Estimated by a model fitted to DFT

crystal & symmetry & system & theory & result \\
\hline
diamond cubic elemental silicon & Fd-3m, cubic & Ti_Si–Se_Si & surrogate HSE06 hybrid DFT & pair binding energy (positive if bound) for neutral pair from neutral constituents 0.78 eV \\
wurtzite GaN & P63mc & Cl on N's site next to N on Ga's site & ML-predicted HSE06 hybrid DFT & pair binding energy (positive if bound) for Cl_N²⁺ + N_Ga⁻ + e⁻ ⇌ (Cl_N–N_Ga)⁰ 3.46 eV \\